Neural-network predictions for real and hypothetical materials (not first-principles results)

[ML-HSE06] a-Si–Sb–Se (27 at.% Si, 3 at.% Sb and 70 at.% Se) (remark: a learned potential made the glass): estimated Eg excluding tail states = 2.77 eV
[ML-r2SCAN] amorphous Se70Sc30 oxide (remark: a learned potential made the glass): estimated electronic band gap taking tail states into account = 3.31 eV
[ML-HSE06] a-As–Sb (45 at.% As and 55 at.% Sb) (remark: a learned potential made the glass): estimated Eg excluding tail states = 1.30 eV
[ML-r2SCAN+D3] amorphous Ge35As9Te56 (remark: a learned potential made the glass): estimated Eg excluding tail states = 0.94 eV
[ML-r2SCAN+D3] a-Ga–As–S (15 at.% Ga, 16 at.% As and 69 at.% S) (remark: a learned potential made the glass): estimated Eg excluding tail states = 1.75 eV
[ML-HSE06] a-Al-Mg-La-O-N (cation ratio Al:Mg:La = 51:46:3, N/(N+O) = 0.27) (remark: a learned potential made the glass): estimated electronic band gap taking tail states into account = 3.54 eV
[ML-HSE06] a-Ga–Ge–Sb–S (9 at.% Ga, 60 at.% Ge, 4 at.% Sb and 27 at.% S) (remark: a learned potential made the glass): estimated Eg excluding tail states = 1.65 eV
[ML-HSE06] a-Si₀.₆₁Mg₀.₂₄Sc₀.₁₅Ox (remark: a learned potential made the glass): estimated electronic band gap taking tail states into account = 5.61 eV
[ML-r2SCAN+D3] a-As–S (41 at.% As and 59 at.% S) (remark: a learned potential made the glass): estimated Eg excluding tail states = 2.09 eV
[ML-r2SCAN] a-Si-Ta-Al-O-N (cation ratio Si:Ta:Al = 59:23:18, N/(N+O) = 0.17) (remark: a learned potential made the glass): estimated electronic band gap taking tail states into account = 2.84 eV
[ML-HSE06] a-Ga–Te–Se–S (44 at.% Ga, 14 at.% Te, 28 at.% Se and 14 at.% S) (remark: a learned potential made the glass): estimated Eg excluding tail states = 2.34 eV
[ML-HSE06] a-Si-Y-O-N (cation ratio Si:Y = 96:4, N/(N+O) = 0.37) (remark: a learned potential made the glass): estimated electronic band gap taking tail states into account = 4.49 eV
[ML-HSE06] amorphous Ga31Si9Se33Te27 (remark: a learned potential made the glass): estimated Eg excluding tail states = 2.09 eV
[ML-HSE06] a-Ge–Sb–Te–Se (30 at.% Ge, 28 at.% Sb, 25 at.% Te and 17 at.% Se) (remark: a learned potential made the glass): estimated Eg excluding tail states = 1.30 eV
[ML-HSE06] a-Sc₀.₅₃Ge₀.₄Ti₀.₀₇Ox (remark: a learned potential made the glass): estimated electronic band gap taking tail states into account = 4.80 eV
[ML-HSE06] a-Ge–Si–S (37 at.% Ge, 13 at.% Si and 50 at.% S) (remark: a learned potential made the glass): estimated Eg excluding tail states = 2.21 eV